Neural-network predictions for known or invented materials.

formula, space group, case, theory, remark, result
K3AgSe2, R-3c, -, ML-r²SCAN+rVV10, -, mean electron effective mass 0.40 m_e
K3LiMn3Ag8Br4, "C2, no. 5", -, ML-HSE06 hybrid DFT, -, estimated band gap 0.00 eV
KCdAlP2, "P2/m, no. 10", -, ML-r2SCAN meta-GGA, -, shear modulus 26.6 GPa
Sr4AgHf3, "Pmm2, no. 25", -, ML-r2SCAN meta-GGA, -, formation energy 0.11 eV/atom
Ni5ZnSb, "P4/mmm, no. 123", -, ML-r2SCAN meta-GGA, -, estimated band gap 0.00 eV
YN (100) on top of SnO (001), -, -, ML-r²SCAN+rVV10, this method failed a lab check, work of separation 0.45 J/m²
AlIn2Ga7P10, F-43m, "In migration by the interstitial mechanism, charge: 3, path: the easiest", ML-r²SCAN on a learned potential's paths, -, migration barrier 0.89 eV
Zr3Sc(20-21), "P63/mmc, no. 194", -, ML-r2SCAN meta-GGA, -, surface energy 1.71 J/m2
Mg2RuO4(001), "Pbca, no. 61", -, ML-r2SCAN meta-GGA, -, surface energy 1.20 J/m2
LaRhVO, P4/nmm, -, ML-r2SCAN meta-GGA, -, bulk modulus 123 GPa
Cu(Re) alloy at 750 K, -, -, ML-r2SCAN meta-GGA, -, free energy of segregation to grain boundaries -0.26 eV
P63/mmc K3Sb(0001) on Pnma Ca2Ge(001), -, -, ML-r²SCAN+rVV10, this method failed a lab check, work of separation 0.62 J/m²
ordered KSn0.5Ge0.5, "P-42c, no. 112", temperature: 300, ML-r2SCAN meta-GGA, -, mean lattice thermal conductivity with one isotope of each element at 300 K by the Boltzmann equation in r2SCAN 0.37 W/(m K)
"interface between crystalline V3ScN4 and a-HfSiO4, interfacial oxygen 4.5 nm⁻²", -, -, ML-r2SCAN meta-GGA, a learned potential made the glass; this method failed a lab check, effective work function 5.35 eV
bcc Rb(110), -, -, ML-r²SCAN+rVV10, -, surface energy 0.13 J/m2
Cd (10-10)/ML BiOI, -, -, ML-r²SCAN+rVV10 with HSE06 band edges, this method failed a lab check, electron barrier -0.42 eV
amorphous Ni34Ta30Ba23Ca13 oxide, -, -, ML-r²SCAN with HSE06's shift, a learned potential made the glass; this method failed a lab check, estimated Tauc gap 4.76 eV
Li2YbTlFe2P2Se11, C2, -, ML-r²SCAN+rVV10, -, formation energy -0.66 eV/atom
W, Pm-3n, dilute Zn solute, ML-r2SCAN meta-GGA, -, heat of solution from its element 0.99 eV
AgNaAl2H8, C2/m, at 300 K, ML-r²SCAN+U, -, isotopically pure lattice thermal conductivity 1.62 W/(m K)
WCu3Co4O12, C2/c, -, ML-HSE06 hybrid DFT, -, electronic permittivity 6.38
Ra2Y5Ti2InN10, "C2/m, no. 12", Sn-for-In substitution (Sn_In), ML-HSE06 hybrid DFT, further charges may be stable, transition level above valence band (+1/0) 1.95 eV
amorphous Ir62Nb22B16 alloy, -, -, ML-r2SCAN meta-GGA, a learned potential made the glass, density 15.04 g/cm³
"GaAs0.6875Sb0.3125–ZnSe heterointerface, coherently strained to (001)-oriented In0.4375Ga0.5625As", -, -, ML-HSE06 + SOC, this method failed a lab check, hole barrier from the first layer into the second 1.10 eV